Estimated by a model fitted to DFT

compound & theory & remark & result \\
\hline
film of magnesium(0001) on tin dioxide (110) & surrogate r²SCAN+rVV10 & this method failed a lab check: a work of adhesion's change between two substrates & interface separation energy 2.56 J/m² \\
P4₂/mnm zinc fluoride (100) with a Pnma dicobalt silicide (001) overlayer & surrogate r²SCAN+rVV10 & this method failed a lab check: work of separation & work of separation per unit area 0.83 J/m² \\
Ca(001) on ZrO2(001) (tetragonal zirconia structure) & surrogate r²SCAN+rVV10 & this method failed a lab check: a work of adhesion's change between two substrates & interface separation energy 1.53 J/m² \\
I4/mcm pentaniobium trisilicide (110) with a Pnnm Pd₂B(010) overlayer & surrogate r²SCAN+rVV10 & - & work of separation per unit area 3.83 J/m² \\